Within ML-r2SCAN, CaHfSi₂O₇ (space group No. 5) is found to have an abs(dh) of 0.92 pC/N.
CuAlGeS₄ (space group No. 82) was studied in ML-r2SCAN, where its abs(dh) equals 0.01 pC/N.
Within ML-r2SCAN+rVV10 and r2SCAN, InSbS (space group Pm) is found to have an abs(dh) of 12.79 pC/N.
Sn₃MnTe₄ (space group No. 215) was studied in ML-r2SCAN+U and PBEsol+U, where its abs(dh) equals 0.10 pC/N.
Within ML-r2SCAN, AlCu4B3Se8 (space group I-42d) is found to have an abs(dh) of 0.00 pC/N.
Within ML-r2SCAN, Tl3O(NO2) (space group I4cm) is found to have an abs(dh) of 4.98 pC/N.
Ca3CrN4 (space group Pmn21) was studied in ML-r2SCAN, where its abs(dh) equals 6.48 pC/N.
Within ML-r2SCAN, Pb₂ZrMnO₆ (space group No. 8) is found to have an abs(dh) of 16.51 pC/N.
Within ML-r2SCAN, SrZnO₂ (space group No. 33) is found to have an abs(dh) of 6.35 pC/N.
OS (space group No. 19) was studied in ML-r2SCAN+rVV10 and r2SCAN, where its abs(dh) equals 0.00 pC/N.
Within ML-r2SCAN+rVV10 and r2SCAN, GeSe (space group No. 160) is found to have an abs(dh) of 32.12 pC/N.
Within ML-r2SCAN, LuHf₂Pt₃Sn₂Bi (space group No. 44) is found to have an abs(dh) of 0.16 pC/N.
BaRuTeO6 (space group P312) was studied in ML-r2SCAN and HSE06, where its abs(dh) equals 0.00 pC/N.
Al₂Ga₃Si₁₀As₅ (space group No. 5) was studied in ML-r2SCAN+rVV10 and r2SCAN, where its abs(dh) equals 0.13 pC/N.
BaSrMgSb₂ (space group No. 36) was studied in ML-r2SCAN+rVV10 and r2SCAN, where its abs(dh) equals 8.65 pC/N.
CaPd₂S₃ (space group No. 92) was studied in ML-r2SCAN, where its abs(dh) equals 0.01 pC/N.
Within ML-r2SCAN, Sr2(BrO3)(OH)3 (space group P-62m) is found to have an abs(dh) of 0.00 pC/N.
Ba₃Ga₂TiO₉ (space group No. 186) was studied in ML-r2SCAN+U and HSE06, where its abs(dh) equals 3.12 pC/N.
CdGa₄Sb₄S (space group No. 160) was studied in ML-r2SCAN, where its abs(dh) equals 0.90 pC/N.
Within ML-r2SCAN, Sr2ZrTiO6 (space group P4mm) is found to have an abs(dh) of 11.66 pC/N.
Cd₄ZnTe₅ (space group No. 160) was studied in ML-r2SCAN+rVV10 and r2SCAN, where its abs(dh) equals 0.24 pC/N.
Within ML-r2SCAN, Hg₂Be₉Te₉ (space group No. 156) is found to have an abs(dh) of 1.23 pC/N.
Within ML-r2SCAN+rVV10 and r2SCAN, Hg2BeO3 (space group Cmc21) is found to have an abs(dh) of 2.76 pC/N.
Within ML-r2SCAN+rVV10 and r2SCAN, Sr₂BiBS₅ (space group No. 36) is found to have an abs(dh) of 2.87 pC/N.
MgGa2HfN4 (space group I-42m) was studied in ML-r2SCAN, where its abs(dh) equals 0.01 pC/N.
Cs2AgVSe2S2 (space group Fdd2) was studied in ML-r2SCAN+rVV10 and r2SCAN, where its abs(dh) equals 1.41 pC/N.
Within ML-r2SCAN+U and HSE06, Sc3FeS4O2 (space group P1) is found to have an abs(dh) of 4.55 pC/N.
Within ML-r2SCAN+rVV10 and r2SCAN, MgSe (space group F-43m) is found to have an abs(dh) of 0.00 pC/N.
BCr₃TiSe₈ (space group No. 160) was studied in ML-r2SCAN and PBEsol+U, where its abs(dh) equals 1.57 pC/N.
Al₅As₃Te₃ (space group No. 25) was studied in ML-r2SCAN, where its abs(dh) equals 0.78 pC/N.
KLiCrO4 (space group P1) was studied in ML-r2SCAN, where its abs(dh) equals 1.96 pC/N.
Ba₂ZnAsP (space group No. 36) was studied in ML-r2SCAN+rVV10 and r2SCAN, where its abs(dh) equals 4.40 pC/N.